amorphous Y₀.₄₃Si₀.₂₉Pb₀.₂₈O₁.₅; ML-DFT-r2SCAN (remark: a learned potential made the glass); static dielectric constant 15.4